According to ML-r²SCAN+U, the (010) surface of NaFePO4 in Pna21 has an ionization energy of 4.38 eV.